Task: estimate the ML-HSE06 result for ordered Na$_{0.5}$Li$_{0.5}$GaSi$_2$O$_6$ [C2/c].
Answer: net magnetic moment μ 0.000 Bohr magnetons per atom

Q: What does ML-r2SCAN give for Bi$_2$Ca$_2$O$_2$S$_3$ [C2/m]?
A: The electron Fröhlich parameter α$_e$ is 2.01.